compound, symmetry, theory, energy of the lowest plasmon mode [eV]
Sr2Pd4Ge3Bi, P-4m2, ML-r2SCAN, 12.6
hexagonal Zr₄AlTiAs₂, "P6̄m2, hexagonal", ML-r2SCAN, 17.4
orthorhombic Ag₃Ca, "Pmm2, orthorhombic", ML-r2SCAN, 7.1
monoclinic TbY₆AlCo₂Te, "Pm, monoclinic", ML-r2SCAN, 13.2
hexagonal Zr₃W₂Au₃, "P6̄2m, hexagonal", ML-r2SCAN, 13.9
tetragonal Y₂Au₄ZnGa₃, "P4̄m2, tetragonal", ML-r2SCAN, 12.5
trigonal CaSc₃Ni₈, "P3m1, trigonal", ML-r2SCAN, 10.4
tetragonal Ru₄Rh₄Pt, "I4/mmm, tetragonal", ML-r2SCAN, 9.6
orthorhombic Sr₃Ga₃Cu₆Hg₂Au₅, "Imm2, orthorhombic", ML-r2SCAN, 10.5
orthorhombic Ni₃Cu₄Zn, "C222, orthorhombic", ML-r2SCAN, 11.0
cubic trichromium silicide, "Pm3̄m, cubic", ML-r2SCAN, 21.0
MgSn2, Fd-3m, ML-r2SCAN, 12.7
Ca2Pd6AlB, C2/m, ML-r2SCAN, 10.1
trigonal PdAuGa₂, "P3̄m1, trigonal", ML-r2SCAN, 12.8
orthorhombic BaZn₂, "Imma, orthorhombic", ML-r2SCAN, 9.7
tetragonal VNbW₂, "P4/mmm, tetragonal", ML-r2SCAN, 13.5
Ta4Nb3Pd, P4/mmm, ML-r2SCAN, 18.9
Zr2CrV5B2, P4/mbm, ML-r2SCAN, 18.1
tetragonal La₃Rh₂Ag₄, "P4/nmm, tetragonal", ML-r2SCAN, 10.5
tetragonal ZnTiSb₂, "I4̄2d, tetragonal", ML-r2SCAN+rVV10, 15.1
tetragonal Ba₂HfPt₂, "P4/mbm, tetragonal", ML-r2SCAN, 9.5
SrSc12Zn5, Immm, ML-r2SCAN, 12.6
hexagonal GdZnAl, "P6₃/mmc, hexagonal", ML-r2SCAN, 13.6
AgGe2Te4Se2, P-3m1, ML-r2SCAN, 16.9
hexagonal Y₃IrIn₃Ag₂, "P6̄2m, hexagonal", ML-r2SCAN, 12.4
tetragonal ordered LaCo₂Ga₁.₅Al₀.₅, "P4̄m2, tetragonal", ML-r2SCAN, 13.7
PuIn3, Pm-3m, ML-r2SCAN, 12.3
monoclinic Ti₄NTe₅, "C2/m, monoclinic", ML-r2SCAN, 17.5
tetragonal Y₂ScIn, "I4/mmm, tetragonal", ML-r2SCAN, 12.4
orthorhombic HfTi₂₅Te₁₀C₁₄O₇, "F222, orthorhombic", ML-r2SCAN, 17.3
hexagonal RaCu₃MoPt₁₃, "P6̄2c, hexagonal", ML-r2SCAN, 18.0
Mg10Zn3Cu3, P63/mmc, ML-r2SCAN, 11.5